Machine-learning estimates, not calculations

[ML-DFT-HSE06] β-gallium oxide (space group C2/m, #12), N_O-Cu_Ga: E_bind (positive = bound) for Cu_Ga⁰ + N_O⁺ ⇌ (Cu_Ga–N_O)⁺ = 1.5 eV
[ML-estimated DFT-HSE06] CuAu-I ordered InGaAs2 (space group P-4m2), Re on In's site next to Sn on In's site, an ordered alloy: E_bind (positive = bound) for n-type limit, E_F = E_c = 0 eV
[estimated DFT-HSE06] diamond cubic silicon (space group Fd-3m, #227), O_i-Cu_i: E_bind (positive = bound) for neutral defects = 0.24 eV
[ML-predicted DFT-HSE06] rhombohedral LaAlO3 (space group R-3c), Li on La's site next to Lu on La's site: E_bind (positive = bound) for Li_La⁺ + Lu_La⁰ ⇌ (Li_La–Lu_La)⁺ = 0.26 eV
[surrogate DFT-HSE06] hafnon (hafnium silicate), Na_Hf-Be_Si: E_bind (positive = bound) for Be_Si⁺ + Na_Hf⁰ ⇌ (Be_Si–Na_Hf)⁺ = 1.3 eV
[surrogate DFT-HSE06] ordered Hf0.5Zr0.5O2 (space group Pc, #7), Sc_Hf-Ga_Zr, ordered alloy structure: E_bind (positive = bound) for E_F = E_v + E_g/2 = -0.07 eV
[ML-estimated DFT-HSE06] ceria (CeO2) (space group Fm-3m, #225), N_i-Hf_Ce: E_bind (positive = bound) for Hf_Ce⁰ + N_i⁺ ⇌ (Hf_Ce–N_i)⁺ = 0.64 eV
[ML-estimated DFT-HSE06] argutite (germanium dioxide), Li_i-Sc_Ge: E_bind (positive = bound) for neutral defects = 3.83 eV
[estimated DFT-HSE06] α-Al2O3 (space group R-3c), Ag on Al's site next to Mn on Al's site: E_bind (positive = bound) for Ag_Al²⁻ + Mn_Al⁰ ⇌ (Ag_Al–Mn_Al)²⁻ = 0.4 eV
[ML-DFT-HSE06] low quartz (silica), Be_i-P_Si: E_bind (positive = bound) for P_Si⁻ + Be_i⁰ ⇌ (P_Si–Be_i)⁻ = 1.2 eV
[estimated DFT-HSE06] HfO2 (space group Pca21), Ta on Hf's site next to interstitial Mn: E_bind (positive = bound) for Ta_Hf⁺ + Mn_i²⁺ ⇌ (Ta_Hf–Mn_i)³⁺ = -0.13 eV
[ML-estimated DFT-HSE06] beta-silicon nitride, Te_N-C_Si: E_bind (positive = bound) for C_Si⁻ + Te_N⁺ ⇌ (C_Si–Te_N)⁰ = 3.09 eV
[ML-DFT-HSE06] IGZO (space group P2/m, #10), W_Ga-Ag_Ga, ordered alloy structure: E_bind (positive = bound) for Ag_Ga²⁻ + W_Ga²⁺ ⇌ (Ag_Ga–W_Ga)⁰ = 1.62 eV
[ML-DFT-HSE06] 2H-tungsten diselenide, Ti_W-Mn_W: E_bind (positive = bound) for Mn_W⁰ + Ti_W⁻ ⇌ (Mn_W–Ti_W)⁻ = 0.66 eV
[surrogate DFT-HSE06] CaF2 (space group Fm-3m), vacancy of F next to interstitial Cl: E_bind (positive = bound) for Va_F⁺ + Cl_i⁺ ⇌ (Va_F–Cl_i)²⁺ = 0.16 eV
[ML-DFT-HSE06] 4H-silicon carbide, Si_i-Fe_i: E_bind (positive = bound) for Fe_i⁰ + Si_i⁰ ⇌ (Fe_i–Si_i)⁰ = 1.67 eV